Surrogate-model predictions

crystal & theory & remark & ideal work of separation [J m⁻²] \\
\hline
Ta(100)/hexagonal BN(0001) stack & ML-estimated r²SCAN+rVV10 & this method failed a lab check: work of separation & 0.77 \\